Machine-learning estimates, not calculations

formula, space group, case, theory, remark, result
HfO2, Pca21, C at an O site next to substitutional Ni on the Hf sublattice, estimated HSE06, -, binding energy when E_F lies at mid-gap 3.45 eV
CuAu-I ordered InGaAs2, -, "extra Cu atom between lattice sites paired with Hf at a site normally held by In at nearest-neighbour distance, an ordered alloy", estimated HSE06, -, energy released by the reaction Hf_In(+1) + Cu_i(+1) → Hf_In–Cu_i(+2) -0.23 eV
wurtzite AlN, -, Hf on Al's site next to interstitial C, estimated HSE06, -, "energy lowering upon pairing, Hf_Al(+1) + C_i(-2) → Hf_Al–C_i(-1) 2.4 eV"
wurtzite GaN, -, Ta_Ga substitutional defect and Mn on the Ga sublattice side by side, ML-predicted HSE06, shallow levels aren't counted, thermodynamic +2/+1 level above the valence band 0.73 eV
4H-SiC, P63mc, "F interstitial paired with an extra, interstitial Fe atom", ML-estimated HSE06, shallow levels aren't counted, E(0/-1) − E_VBM 2.68 eV
α-Al2O3, -, Ge on Al's site next to interstitial Cu, ML-estimated HSE06, -, binding energy (attraction positive) for Ge_Al(-1) + Cu_i(-1) → Ge_Al–Cu_i(-2) 1.55 eV
tetragonal SrTiO3, -, Re substituting for Sr next to interstitial H, estimated HSE06, -, binding energy (attraction positive) for Re_Sr(+3) + H_i(+1) → Re_Sr–H_i(+4) 0.31 eV
monoclinic ZrO2, -, Ga atom occupying a Zr site next to a K_i interstitial, ML-estimated HSE06, -, binding energy of the complex formed via Ga_Zr(-1) + K_i(+1) → Ga_Zr–K_i(0) 0.86 eV